Estimates, from a fitted model

compound | ML-estimated band gap [eV]
Bi2O10Pb4S 3.10
Mo0.2W0.8S2 2.08
Ta0.79Ca0.21O2 4.38
MnSe3Zr 1.12
AsO4Sc 5.57
Tm0.096Sc0.8802Rh0.0978Y0.926O3 3.66
Y2CBr1.9I0.1 0.97
Cr2KLiO7 2.31
Ag3GdSe3 1.15
In0.5P0.4Ga0.6As0.5 1.30
Sn0.95Ge0.05S2 2.23
Fe1.29Ti0.71O3 (space group R-3) 1.28
Li3RbS2 4.19
Ca2PtTiO6 1.93
LiRh2Se3.81Te0.19 (space group Fd-3m) 0.66
Zn0.82Hg0.18Se 1.60
Ga2MgTe4 (space group I4/mcm) 1.48
Ba2MnI0.1Re0.9O6 0.99
SrZn(OH)3·3H2O 5.18
La2Tm3GeSe14H9 1.89
CdLiSb 0.62
BaGeS3 3.06
La0.44Y0.56H3 2.27
Pr2Hf2MnSiO10 3.84
In0.97Cu0.88Ag0.1Sb0.03Te2 0.97
K2Zn2S3 3.72
KO12S2Ta3 4.01
HgS4Tm2 1.98
EuLaO3 (space group P-3m1) 3.66
Al0.69Ga0.31As 2.18
WS1.38Se0.62 1.90
Cr2NbO9Rb (space group Pnma) 2.11